A fitted model's guesses (not first-principles results):

ML-HSE06 + spin-orbit coupling run on GaAs/GaAs0.6875P0.3125 on In0.125Al0.875As(001) (remark: this method failed a lab check) finished: E_c(GaAs0.6875P0.3125) - E_c(GaAs) = 0.17 eV
ML-HSE06 + spin-orbit coupling run on Ge/In0.125Al0.6875Ga0.1875P heterojunction on a (001) GaAs substrate (remark: this method failed a lab check) finished: E_c(In0.125Al0.6875Ga0.1875P) - E_c(Ge) = -0.18 eV